Estimates, from a fitted model

# ML-estimated band-gap energy [eV]; ML-estimated thermal conductivity [W/(m K)]; ML-estimated bulk modulus [gigapascals]
Zr0.96Hf0.04FeCl6: 2.68 1.12 12.5
SbO0.15S1.85: 1.74 1.18 27.2
Na2CdGe1.96Sn0.04Se6: 2.32 0.81 23.1
YbNdSn2S5: 1.07 0.73 56
RbAsPdS4: 1.66 1.50 16.5
Ga0.71In0.29As0.9Sb0.1: 0.86 6.0 68
Ga0.03Al0.97P: 2.50 36.1 88
CdBrCl: 5.03 1.28 21.9
Ga4SnTe7: 1.23 0.97 27.4
KAlSe2: 3.54 1.59 21.9
BaCu2Ge0.25Sn0.75Se4: 1.60 0.72 44.4
rhombohedral TbFe0.8Co0.2O3 [R3c, no. 161]: 1.84 3.38 177
CaO0.4S0.6: 4.56 7.9 76
K2Ba0.9Pb2.1C3O9F2: 4.28 0.86 51
ZnS0.7Se0.3: 3.19 8.0 74
In2Bi3Se6.3S0.7I: 1.23 0.443 32.6
RbTaSnS5: 1.68 0.93 25.7
Ti0.9Cu0.1O2: 2.81 4.29 187
monoclinic YRu0.2Si0.8O4 [C2/c, no. 15]: 2.64 5.5 153
Bi0.75Sb1.25Se2.73S0.27: 0.94 0.55 33.6
GeH3.3F0.7: 6.93 3.12 6.9
Ca0.98Sr0.02Cd2Sb2: 0.53 1.73 44.4
Ga0.34Sb1.66Se0.15: 0.53 1.12 39.5
KYb(AsTe3)2: 0.44 0.61 25.6
ZnAl4P3.2As0.8Se: 2.19 9.8 78
ZnAl0.85Ga1.15O4: 5.32 8.4 197
triclinic Mo4H8S13N2 [P-1, no. 2]: 1.85 2.22 18.1
Zr2AgSbS6: 1.50 1.07 45.1
RbGaGeS4: 3.36 1.40 21.8
In2Bi3IO7: 2.55 1.24 68
NaBi0.25In0.75O2: 3.14 2.35 93
tetragonal Cu2ZnSn0.54Si0.46S4 [I-4, no. 82]: 1.96 2.39 81